Estimated by a model fitted to DFT

Task: estimate the estimated r2SCAN+rVV10 result for Ru2B3(10-12)/Pt2Si(112).
Answer: ideal work of separation 3.25 J/m^2